Values estimated by a neural network for possibly hypothetical materials (not calculations):

1. In12Ni3SnOs6Rh2 (space group Cm, #8): ML-r²SCAN fraction of incident sunlight absorbed by an opaque specimen 44.8 %
2. Ra3ZnPtO6 (space group R-3c, #167), F-for-O substitution: ML-r2SCAN with HSE06 band edges (remark: further charges may be stable) acceptor level (0/-) below E_c 1.76 eV
3. Gd3(LaO3)S3 (space group P-1, #2): ML-r2SCAN and PBEsol combined IR intensity of all vibrational modes 8420 km/mol
4. Tm2MnO2Se2 (space group P-4m2, #115): ML-r²SCAN spacing between the uppermost valence band and the next one of like spin 0.041 eV